Machine-learning estimates, not calculations

[ML-estimated r2SCAN+rVV10] B2 TiTc(111) grown on fcc Pt(111): work of separation = 5.24 J/m²
[ML-estimated r2SCAN+rVV10] CsCl-type YbIn(111) grown on cubic PtSn2(111): work of separation = 1.67 J/m²
[ML-estimated r2SCAN+rVV10] rhombohedral CsICl2(01-12) grown on orthorhombic Li2PdO2(001): work of separation = 0.27 J/m²
[ML-estimated r2SCAN+rVV10] tetragonal Ta3B2(100) grown on L21 Co2MnAl(100): work of separation = 5.11 J/m²
[ML-estimated r2SCAN+rVV10] cubic CoAl(110) grown on AlB2-type ThNi2(10-11): work of separation = 3.24 J/m²
[ML-estimated r2SCAN+rVV10] hexagonal C(0001) grown on orthorhombic Sr2Si(100) (remark: this method failed a lab check: work of separation): work of separation = 0.62 J/m²
[ML-estimated r2SCAN+rVV10] antiperovskite K3OI(100) grown on pyroxene-type BiGaO3(001): work of separation = 1.49 J/m²
[ML-estimated r2SCAN+rVV10] cubic ZrO2(111) grown on rhombohedral KPrO2(0001): work of separation = 0.49 J/m²
[ML-estimated r2SCAN+rVV10] C15 ScNi2(110) grown on orthorhombic Ag2GeO3(001) (remark: this method failed a lab check: work of separation): work of separation = 3.91 J/m²
[ML-estimated r2SCAN+rVV10] I41/amd HfSiO4(101) on P42/mnm GeO2(100): work of separation = 0.56 J/m²
[ML-estimated r2SCAN+rVV10] tetragonal MoSi2(001) grown on L21 Co2FeAl(110): work of separation = 3.89 J/m²
[ML-estimated r2SCAN+rVV10] cubic Ir(100) grown on orthorhombic Bi2SiO5(100) (remark: this method failed a lab check: work of separation): work of separation = 2.38 J/m²
[ML-estimated r2SCAN+rVV10] tetragonal WSi2(110) grown on trigonal Ni2In3(10-10): work of separation = 2.77 J/m²
[ML-estimated r2SCAN+rVV10] rhombohedral RbLaO2(0001) grown on hexagonal CuScO2(10-10): work of separation = 0.3 J/m²
[ML-estimated r2SCAN+rVV10] hcp Os(0001) grown on zinc-blende BeTe(111)B (remark: this method failed a lab check: work of separation): work of separation = 1.69 J/m²
[ML-estimated r2SCAN+rVV10] cubic C(111) grown on tetragonal ScVO4(101): work of separation = 1.66 J/m²
[ML-estimated r2SCAN+rVV10] P4/mmm TaRu(110) on I4/mmm OsAl2(110) (remark: this method failed a lab check: work of separation): work of separation = 4.51 J/m²
[ML-estimated r2SCAN+rVV10] fcc Cu(110) grown on α-Po(100): work of separation = 1.58 J/m²
[ML-estimated r2SCAN+rVV10] cubic ZrMo2(110) grown on cubic SnTe(100) (remark: this method failed a lab check: work of separation): work of separation = 3.18 J/m²
[ML-estimated r2SCAN+rVV10] F-43m NiMnSb(110) on I4/mmm Bi2O2Se(103) (remark: this method failed a lab check: work of separation): work of separation = 1.33 J/m²
[ML-estimated r2SCAN+rVV10] tetragonal Ta3B2(110) grown on rhombohedral ZnSnO3(11-20) (remark: this method failed a lab check: work of separation): work of separation = 4.17 J/m²
[ML-estimated r2SCAN+rVV10] hexagonal WC(10-10) grown on cubic Rb2S(111) (remark: this method failed a lab check: work of separation): work of separation = 0.66 J/m²
[ML-estimated r2SCAN+rVV10] bcc Nb(111) grown on rock-salt HoN(100) (remark: this method failed a lab check: work of separation): work of separation = 2.67 J/m²
[ML-estimated r2SCAN+rVV10] tetragonal CuGaS2(110) grown on rhombohedral RbLuSe2(10-14): work of separation = 0.49 J/m²
[ML-estimated r2SCAN+rVV10] cubic Li2S(110) grown on tetragonal ZnSnP2(110): work of separation = 1.2 J/m²
[ML-estimated r2SCAN+rVV10] orthorhombic Pt3Ge2(100) grown on tetragonal Cu2ZnGeSe4(101) (remark: this method failed a lab check: work of separation): work of separation = 1.76 J/m²
[ML-estimated r2SCAN+rVV10] orthorhombic Nb3B4(001) grown on ZrSi2-type HfGe2(021): work of separation = 3.52 J/m²
[ML-estimated r2SCAN+rVV10] R-3m PdCoO2(0001) on P63/mmc Mg(10-10): work of separation = 4.67 J/m²
[ML-estimated r2SCAN+rVV10] I41/amd Sn(110) on P4mm BaTiO3(210) (remark: this method failed a lab check: work of separation): work of separation = 0.87 J/m²
[ML-estimated r2SCAN+rVV10] tetragonal Nb5Se4(100) grown on cubic TiW(100) [bcc (100)]: work of separation = 2.22 J/m²
[ML-estimated r2SCAN+rVV10] tetragonal TiAl3(001) grown on body-centered tetragonal In(001): work of separation = 2.05 J/m²
[ML-estimated r2SCAN+rVV10] rhombohedral Ba2PCl(0001) grown on cubic Si(111): work of separation = 0.98 J/m²